Output of a DFT surrogate (not first-principles results)

We ran ML-r2SCAN on Li2Y2SiSe6 [C2/m] and found that its predicted band gap is 1.3 eV.